Surrogate-model predictions

Crystal & Functional & Remark & Work of separation (WoS) [J m⁻²] \\
\hline
Pnnm CrB4(100) on P21/c Sr2B2O5(100) & ML-estimated r²SCAN+rVV10 & this method failed a lab check: work of separation & 1.68 \\